Estimates from a network trained on simulations for known or invented materials (not calculations).

ML-r²SCAN, against HSE06's band edges run on BiTaO4 (space group Pnna), interstitial Si finished: deepest defect level measured from the nearest band edge = 1.35 eV
ML-r²SCAN+rVV10 run on monoclinic Ca₃Sn₂N₂ (space group P2₁/m) finished: resistivity–mean free path product (ρλ) = 36.8 ×10⁻¹⁶ Ω m²
ML-r2SCAN meta-GGA run on orthorhombic ZrTi₂ (space group Cmcm) finished: imaginary part of the interband dielectric function at 2 eV = 29.7
ML-r2SCAN meta-GGA run on HfTiGe2 (space group R-3m) finished: R(633 nm) = 49.7 %
ML-r2SCAN meta-GGA run on monoclinic BaAl₂GeTe₅ (space group P2₁) finished: volumetric mass density = 4.70 g/cm^3
ML-r²SCAN+rVV10 run on vacancy-ordered double perovskite Cs₂TeI₆ finished: F_vib(50 K) = 9.0 meV/atom
ML-r2SCAN meta-GGA run on orthorhombic NbTi₂ (space group Cmcm) finished: product of resistivity and electron mean free path along the least favourable axis = 17.0 ×10⁻¹⁶ Ω m²
ML-r2SCAN meta-GGA run on triclinic Sr₇Y₅Os₄S₂₄ (space group P1) finished: μ_0M_s = 0.009 T
ML-r2SCAN meta-GGA run on Li2PtWO6 (space group F-43m) finished: atomisation energy per atom including spin-orbit effects = 5.11 eV/atom
ML-r²SCAN+rVV10 run on K3Sc3HfS8 (space group R-3m) finished: energy offset of the second conduction band from the first = 0.10 eV
ML-r2SCAN meta-GGA run on tetragonal LaY₉In₂ (space group P4/mmm) finished: bulk/shear modulus ratio = 1.60
ML-r²SCAN+rVV10 run on orthorhombic KTl₃I₄ (space group Cmmm) finished: energy offset of the second conduction band from the first = 0.20 eV